All values below are estimates from a machine-learned model of what the named method would give, not calculations or measurements. Some random noise has been added.

Going by surrogate r2SCAN meta-GGA, the best-site segregation energy for Al at a site normally held by Ge at the boundary between Ge (001) and a film of Re (remark: an idealized interface) should be -1.16 eV.
Property: segregation energy (final minus initial energy as the dopant leaves the semiconductor interior for the best interface site); system: an interstitial Ta atom at the plane of contact between VGe2 and Si (001) (remark: an idealized interface); surrogate r2SCAN meta-GGA value: -1.65 eV.
The E_bind for neutral defects (> 0 is attractive) obtained with surrogate HSE06 hybrid DFT for the H_i-Au_Al associate in rhombohedral lanthanum aluminate is 4.9 eV.
Q: What is the surrogate r2SCAN meta-GGA interface segregation energy (lowest-energy interface site minus semiconductor bulk site) for Mn at an interstitial site where V4As3 (relaxed from COD 1527137) meets Si (111) (remark: an idealized interface)? A: -2.2 eV.
Within the surrogate r2SCAN meta-GGA approximation, the interfacial segregation energy (energy at the preferred interface site, taking the semiconductor interior as zero) for the Na interstitial at the junction of HfO1.22N0.52 and SiGe (001) (remark: an idealized interface; a learned potential made the glass) takes the value -3.47 eV.
In the case of an interstitial Nb atom in the interfacial region of Sc3Si5 (AlB2 type with ordered vacancies)/Ge (001) (remark: an idealized interface), the segregation energy (dopant energy at the best interface site minus that inside the semiconductor) from surrogate r2SCAN meta-GGA is -2.16 eV.
Using surrogate HSE06 hybrid DFT, we find that the pairing energy (energy released on pairing) for neutral pair from neutral constituents for Mn on Ge's site next to interstitial O in zinc-blende SiGe (F-43m, an ordered alloy) is about 1.01 eV.
The surrogate HSE06 hybrid DFT prediction for the binding energy E_b (neutral defects, isolated defects minus complex) of Cl on Si's site next to vanadium on Si's site in diamond cubic Si (Fd-3m) is 2.1 eV.
The surrogate r2SCAN meta-GGA number for the segregation energy (final minus initial energy as the dopant leaves the semiconductor interior for the best interface site) of interstitial Pd placed at the Pd (fcc)-on-Ge (001) interface (remark: an idealized interface) is about -1.27 eV.
For a system consisting of Pt on Ge (111) with the N-on-Ge substitution at the interface (remark: an idealized interface), the surrogate r2SCAN meta-GGA bulk-to-interface segregation energy is about -2.01 eV.
Our surrogate HSE06 hybrid DFT estimate of the binding energy (positive if they attract) (between neutral defects) for the Fe_i-Mn_i complex in rutile titanium(IV) oxide (P42/mnm, tetragonal) is 0.2 eV.
The surrogate HSE06 hybrid DFT value of the pair binding energy (positive means attraction) for neutral defects for the (As_Zn + Au_Zn) complex in zincblende zinc monoselenide (F4̄3m) is 2.5 eV.
With the surrogate r²SCAN+rVV10 functional, the interfacial work of separation (both surfaces relaxed, impurity retained by the one that binds it more strongly) for a layer of Pt (001) on a substrate of SiO2 (101) (α-cristobalite structure) with C at a dose of 8.2e14 cm^-2 sandwiched between them (remark: this method failed a lab check: a work of adhesion's change between two substrates) works out to 0.3 J m⁻².
For a layer of Sb (0001) on a substrate of Ta2O5 (100) (B-type pentoxide structure) with O at a coverage of 1.86 ML sandwiched between them (remark: this method failed a lab check: a work of adhesion's change between two substrates), the surrogate r²SCAN+rVV10 relaxed adhesion energy (work per area to split the interface, minimized over which surface keeps the impurity) is 0.5 J m⁻².
For an interface holding 1/2 ML of Zr between RuAl (110) and VC (110) (rock salt structure) (remark: not checked against measurements), the work of separation (relaxed, with the impurity staying on whichever surface gives the lower energy) expected from surrogate r2SCAN meta-GGA is about 3.7 J m⁻².
The surrogate r2SCAN meta-GGA value of the interface segregation energy (lowest-energy interface site minus semiconductor bulk site) for interstitial Pd at an interface site in the VSn2/Ge (111) stack (remark: an idealized interface) is about -1.7 eV.
